{"compound": "LaSc₀.₇₅Ga₀.₂₅O₃/NaSb₀.₇₅Ta₀.₂₅O₃ (substrate: PbSn₀.₅Ti₀.₅O₃(001))", "method": "an ML model of a dielectric-dependent hybrid + SOC", "remark": "this method failed a lab check", "barrier height for holes going from LaGa₀.₂₅Sc₀.₇₅O₃ to NaTa₀.₂₅Sb₀.₇₅O₃ [eV]": 0.5}
{"compound": "SrZrO₃/Ca₀.₅Pb₀.₅Sn₀.₅Ti₀.₅O₃ (substrate: LaGaO₃(001))", "method": "an ML model of a dielectric-dependent hybrid + SOC", "remark": "this method failed a lab check", "barrier height for holes going from SrZrO₃ to Ca₀.₅Pb₀.₅Sn₀.₅Ti₀.₅O₃ [eV]": -1.6}
{"compound": "Ca0.5Pb0.5Zr0.75Ti0.25O3/CaSnO3 on Ca0.5Pb0.5Zr0.5Ge0.5O3(001)", "method": "an ML model of a dielectric-dependent hybrid + SOC", "remark": "this method failed a lab check", "barrier height for holes going from Ca₀.₅Pb₀.₅Zr₀.₇₅Ti₀.₂₅O₃ to CaSnO₃ [eV]": 2.0}
{"compound": "Pb₀.₅Sr₀.₅TiO₃/Pb₀.₅Ca₀.₅HfO₃ (substrate: LSAT(001))", "method": "an ML model of a dielectric-dependent hybrid + SOC", "remark": "this method failed a lab check", "barrier height for holes going from Sr₀.₅Pb₀.₅TiO₃ to Ca₀.₅Pb₀.₅HfO₃ [eV]": 0.0}
{"compound": "SrGeO₃/LaGa₀.₇₅Al₀.₂₅O₃ (substrate: YAlO₃(001))", "method": "an ML model of a dielectric-dependent hybrid + SOC", "remark": "this method failed a lab check", "barrier height for holes going from SrGeO₃ to LaAl₀.₂₅Ga₀.₇₅O₃ [eV]": -0.1}
{"compound": "NaSbO₃/Sr₀.₅Ca₀.₅Zr₀.₂₅Sn₀.₇₅O₃ (substrate: SrTiO₃(001))", "method": "an ML model of a dielectric-dependent hybrid + SOC", "remark": "this method failed a lab check", "barrier height for holes going from NaSbO₃ to Sr₀.₅Ca₀.₅Zr₀.₂₅Sn₀.₇₅O₃ [eV]": -0.2}
{"compound": "β-Al₁.₂₅In₀.₂₅Ga₀.₅O₃/β-In₀.₂₅Al₀.₇₅GaO₃ (substrate: β-Al₀.₅Ga₁.₅O₃(010))", "method": "an ML model of a dielectric-dependent hybrid + SOC", "remark": "this method failed a lab check", "barrier height for holes going from β-Al₁.₂₅In₀.₂₅Ga₀.₅O₃ to β-Al₀.₇₅In₀.₂₅GaO₃ [eV]": -0.2}
{"compound": "LaAl0.5Y0.5O3/KTaO3 on SrSnO3(001)", "method": "an ML model of a dielectric-dependent hybrid + SOC", "remark": "this method failed a lab check", "barrier height for holes going from LaAl₀.₅Y₀.₅O₃ to KTaO₃ [eV]": -0.1}
{"compound": "Ba0.5Ca0.5TiO3/PbHf0.5Ti0.5O3 on BaSnO3(001)", "method": "an ML model of a dielectric-dependent hybrid + SOC", "remark": "this method failed a lab check", "barrier height for holes going from Ba₀.₅Ca₀.₅TiO₃ to PbHf₀.₅Ti₀.₅O₃ [eV]": -0.6}
{"compound": "β-Al0.5Ga1.5O3/β-ScGaO3 on β-Al0.75In0.25GaO3(010)", "method": "an ML model of a dielectric-dependent hybrid + SOC", "remark": "this method failed a lab check", "barrier height for holes going from β-Al₀.₅Ga₁.₅O₃ to β-ScGaO₃ [eV]": 0.0}
{"compound": "LaScO₃/Sr₀.₅Pb₀.₅Hf₀.₅Ti₀.₅O₃ (substrate: Sr₀.₅Pb₀.₅SnO₃(001))", "method": "an ML model of a dielectric-dependent hybrid + SOC", "remark": "this method failed a lab check", "barrier height for holes going from LaScO₃ to Sr₀.₅Pb₀.₅Hf₀.₅Ti₀.₅O₃ [eV]": -0.8}
{"compound": "β-Ga₂O₃/β-Ga₁.₇₅Al₀.₂₅O₃ (substrate: β-AlIn₀.₂₅Ga₀.₇₅O₃(010))", "method": "an ML model of a dielectric-dependent hybrid + SOC", "remark": "this method failed a lab check", "barrier height for holes going from β-Ga₂O₃ to β-Al₀.₂₅Ga₁.₇₅O₃ [eV]": 0.0}
{"compound": "Ca₀.₅Pb₀.₅Zr₀.₅Ge₀.₅O₃/NaSbO₃ (substrate: KTa₀.₅Sb₀.₅O₃(001))", "method": "an ML model of a dielectric-dependent hybrid + SOC", "remark": "this method failed a lab check", "barrier height for holes going from Ca₀.₅Pb₀.₅Zr₀.₅Ge₀.₅O₃ to NaSbO₃ [eV]": 1.6}
{"compound": "β-Ga₁.₂₅Al₀.₇₅O₃/β-In₀.₅Al₁.₅O₃ (substrate: β-AlIn₀.₂₅Ga₀.₇₅O₃(010))", "method": "an ML model of a dielectric-dependent hybrid + SOC", "remark": "this method failed a lab check", "barrier height for holes going from β-Al₀.₇₅Ga₁.₂₅O₃ to β-Al₁.₅In₀.₅O₃ [eV]": 0.3}
{"compound": "β-Al₀.₇₅In₀.₅Ga₀.₇₅O₃/β-Al₁.₅In₀.₂₅Ga₀.₂₅O₃ (substrate: β-Ga₂O₃(001))", "method": "an ML model of a dielectric-dependent hybrid + SOC", "remark": "this method failed a lab check", "barrier height for holes going from β-Al₀.₇₅In₀.₅Ga₀.₇₅O₃ to β-Al₁.₅In₀.₂₅Ga₀.₂₅O₃ [eV]": 0.4}
{"compound": "Pb₀.₅Sr₀.₅TiO₃/BaSnO₃ (substrate: NaSbO₃(001))", "method": "an ML model of a dielectric-dependent hybrid + SOC", "remark": "this method failed a lab check", "barrier height for holes going from Sr₀.₅Pb₀.₅TiO₃ to BaSnO₃ [eV]": 1.9}
{"compound": "CaHfO₃/SrSnO₃ (substrate: PbZr₀.₇₅Ti₀.₂₅O₃(001))", "method": "an ML model of a dielectric-dependent hybrid + SOC", "remark": "this method failed a lab check", "barrier height for holes going from CaHfO₃ to SrSnO₃ [eV]": 0.3}
{"compound": "KTaO₃/SrSnO₃ (substrate: CaHf₀.₅Sn₀.₅O₃(001))", "method": "an ML model of a dielectric-dependent hybrid + SOC", "remark": "this method failed a lab check", "barrier height for holes going from KTaO₃ to SrSnO₃ [eV]": 0.5}
{"compound": "β-Al0.5Ga1.5O3/β-Al1.25Ga0.75O3 on β-Al0.25Ga1.75O3(001)", "method": "an ML model of a dielectric-dependent hybrid + SOC", "remark": "this method failed a lab check", "barrier height for holes going from β-Al₀.₅Ga₁.₅O₃ to β-Al₁.₂₅Ga₀.₇₅O₃ [eV]": 0.2}
{"compound": "SrZr0.75Ge0.25O3/SrTiO3 on Ba0.5Sr0.5TiO3(001)", "method": "an ML model of a dielectric-dependent hybrid + SOC", "remark": "this method failed a lab check", "barrier height for holes going from SrZr₀.₇₅Ge₀.₂₅O₃ to SrTiO₃ [eV]": -0.8}
{"compound": "PbTi₀.₅Sn₀.₅O₃/YLu₀.₅Al₀.₅O₃ (substrate: SrTiO₃(001))", "method": "an ML model of a dielectric-dependent hybrid + SOC", "remark": "this method failed a lab check", "barrier height for holes going from PbSn₀.₅Ti₀.₅O₃ to YAl₀.₅Lu₀.₅O₃ [eV]": 0.7}
{"compound": "β-Al₁.₂₅In₀.₂₅Ga₀.₅O₃/β-InGaO₃ (substrate: β-Al₀.₅Ga₁.₅O₃(010))", "method": "an ML model of a dielectric-dependent hybrid + SOC", "remark": "this method failed a lab check", "barrier height for holes going from β-Al₁.₂₅In₀.₂₅Ga₀.₅O₃ to β-InGaO₃ [eV]": -0.4}
{"compound": "LaYO₃/PbTi₀.₅Zr₀.₅O₃ (substrate: SrZr₀.₂₅Sn₀.₇₅O₃(001))", "method": "an ML model of a dielectric-dependent hybrid + SOC", "remark": "this method failed a lab check", "barrier height for holes going from LaYO₃ to PbZr₀.₅Ti₀.₅O₃ [eV]": -0.9}
{"compound": "β-Ga₁.₂₅Al₀.₇₅O₃/β-Ga₁.₇₅In₀.₂₅O₃ (substrate: β-AlIn₀.₅Ga₀.₅O₃(010))", "method": "an ML model of a dielectric-dependent hybrid + SOC", "remark": "this method failed a lab check", "barrier height for holes going from β-Al₀.₇₅Ga₁.₂₅O₃ to β-In₀.₂₅Ga₁.₇₅O₃ [eV]": 0.1}